Estimated by a model fitted to DFT

zinc(II) oxide, S_O–N_i by ML-estimated hybrid DFT (HSE06) → binding energy (positive if they attract) (S_O(0) + N_i(+2) → S_O–N_i(+2)) 0.29 eV
HfZrO4 in Pc, Mn migration by the interstitial mechanism, ordered ferroelectric, charge +4 by surrogate hybrid DFT (HSE06) → migration barrier 2.42 eV
alpha-quartz silicon dioxide in P3221, Sn_Si–Cr_i by ML-estimated hybrid DFT (HSE06) → binding energy (positive if they attract) (Fermi level at the valence band's top) 0.38 eV
aluminium nitride, diffusion of interstitial Pd, singly positive by ML-predicted hybrid DFT (HSE06) → migration barrier 0.93 eV
corundum aluminium oxide, vacancy-mediated Fe diffusion on the Al sublattice, doubly positive by ML-predicted DFT (r2SCAN) → migration barrier 2.99 eV
4H-carborundum in P63mc, As_C–Si_C by ML-hybrid DFT (HSE06) (remark: shallow levels aren't counted) → transition level above valence band (+2/+1) 0.18 eV
rutile germanium oxide, Si_Ge–Fe_i by ML-predicted hybrid DFT (HSE06) → binding energy (positive if they attract) (between neutral defects) 0.14 eV
monoclinic zirconium oxide in P21/c, W_Zr–Y_Zr by ML-predicted hybrid DFT (HSE06) → binding energy (positive if they attract) (W_Zr(-1) + Y_Zr(-1) → W_Zr–Y_Zr(-2)) -0.12 eV